Compound, Symmetry, Theory, Remark, Predicted band gap Eg [eV]
Cr1 Ge1 Si3 Ti1 Y1, C222, ML-HSE06, -, 0.00
Cu1 Na5 O3, P3m1, ML-HSE06, -, 2.26
Co3 Mg1 Sb3 V2, Imm2, ML-G0W0 with spin-orbit coupling, -, 0.81
Bi1 Cs1 Se1, Pmn2_1, ML-HSE06, -, 0.85
Be1 Ga7 O48 Ru8 Te8, P1, ML-HSE06, -, 1.22
monoclinic Na3Sc2(PO4)3, Cc, ML-HSE06, -, 6.63
TbMgInCu2Ru, Cm, ML-HSE06, 4f levels left out, 0.00
Ge1 Mg2 Te4, I-4, ML-GW (G0W0@r²SCAN), -, 1.82
Ca1 Cl1 H1 Hg3 Mg3 O7, C2/m, ML-G0W0@HSE06 with spin-orbit coupling, -, 4.21
Al1 Rh2 Si1, Fmmm, ML-HSE06, -, 0.00
Mg4CuTe5, I4/m, ML-HSE06+D3, -, 0.00
LuHfTe2, Immm, ML-HSE06, -, 0.00
Ca2 Ir1 Zn3, R-3m, ML-HSE06, -, 0.00
Al1 Hf2 Li1 N4, Cmcm, ML-HSE06, -, 1.76
Ag1 Co1 Sc4 Se8, F-43m, ML-HSE06, -, 0.58
C9H10NO9Sm, P-1, ML-HSE06, 4f levels left out, 4.00
CaTiF6·2H2O, P21/c, ML-HSE06, -, 6.33
Mg1 Nb2 O12 Ta2 Zn1, Cm, ML-HSE06, -, 4.19
Al2 O5 Sn1 Zn1, P-3, ML-HSE06, -, 3.27
Au1 Pt1 Rh2 Sb4 Ti4, I-4m2, ML-HSE06, -, 0.31
Cs12 Mn1 P2 Se7 Te4, P2_1/c, ML-HSE06, -, 1.93
Br6 K1 Tl2 Y1, R3, ML-HSE06, -, 4.80
B1 K1 N2 Na2, I4/mmm, ML-HSE06, -, 3.14
Au2 Se1 Te1, Cm, ML-HSE06, -, 0.00